Neural-network predictions for real and hypothetical materials (not calculations).

ML-r2SCAN+rVV10 predicts that the Pd (100)/1L MoTe₂ contact has an unrelaxed interfacial cleavage energy of 1.71 J/m2.